Properties predicted by machine learning for materials that may not exist (not calculations)

## glassy Se<sub>0.47</sub>Ge<sub>0.3</sub>Te<sub>0.23</sub>
ML-r2SCAN+rVV10 results
remark: a learned potential made the glass
elastic modulus: 17.0 GPa

## orthorhombic Ta<sub>3</sub>S<sub>2</sub> (010) on top of hexagonal AlN (10-10)
ML-r2SCAN+rVV10 with HSE06 band edges results
remark: this method failed a lab check
electron Schottky barrier: 3.76 eV

## HfTa2Sn (P42/mmc), (201) surface
ML-PBEsol results
surface energy σ: 1.98 J m-2

## MgAlO(BO3) (Ccc2), V on Mg's site
ML-DD-RSH-CAM results
remark: further charges may be stable
(0/+1) thermodynamic transition level above the valence band edge: 5.57 eV

## MnAl<sub>4</sub>C<sub>5</sub> (I-4), (121) surface
ML-r2SCAN results
surface energy σ: 1.73 J m-2

## glassy Ti<sub>0.58</sub>La<sub>0.32</sub>B<sub>0.1</sub>O<sub>x</sub>
ML-r2SCAN results
remark: a learned potential made the glass
static k value: 24.3

## Pnma Ca3SiO(110) on Pn-3m SiC2N4(100)
ML-r2SCAN+rVV10 with HSE06 band edges results
VBM of Ca<sub>3</sub>SiO relative to SiC<sub>2</sub>N<sub>4</sub>: 3.62 eV

## ZnGa<sub>3</sub>Mo<sub>5</sub>O<sub>16</sub> (P2<sub>1</sub>/m)
ML-r2SCAN results
bulk modulus B: 192 GPa

## Na<sub>3</sub>Pd (Fm-3m)
ML-r2SCAN, quasi-harmonic to first order results
direction-averaged linear expansion coefficient α<sub>L</sub>(300 K) computed with the r2SCAN functional: 37.4 ppm/K

## glassy Ge<sub>0.61</sub>Si<sub>0.39</sub>
ML-r2SCAN with HSE06's shift results
remark: a learned potential made the glass; this method failed a lab check
estimated Tauc optical gap: 0.87 eV

## Co<sub>3</sub>ScGa<sub>3</sub> (I4mm)
ML-r2SCAN results
enthalpy of formation: -0.30 eV per atom

## B1 HoAs (100) on top of rhombohedral GeSb<sub>2</sub>Te<sub>4</sub> (0001), coincidence cell 2
ML-r2SCAN+rVV10 with HSE06 band edges results
remark: this method failed a lab check; 4f levels left out
electron Schottky barrier: -0.12 eV

## YZrCu<sub>3</sub> (Cmcm), Vac<sub>Cu</sub> migration, path: the easiest
ML-r2SCAN on a learned potential's paths results
E<sub>m</sub>: 0.51 eV

## 1L WSSe (S side down)/TiS<sub>2</sub>
ML-r2SCAN+rVV10 results
unrelaxed interfacial cleavage energy: 0.29 J m-2

## L12 ScRh<sub>3</sub> (100) on top of tetragonal Nd<sub>2</sub>O<sub>2</sub>Te (102)
ML-r2SCAN+rVV10 with HSE06 band edges results
remark: this method failed a lab check; 4f levels left out
electron Schottky barrier: 1.01 eV

## glassy Al<sub>0.47</sub>Si<sub>0.22</sub>La<sub>0.19</sub>Hf<sub>0.12</sub>O<sub>x</sub>
ML-r2SCAN+rVV10 results
remark: a learned potential made the glass
elastic modulus: 104 GPa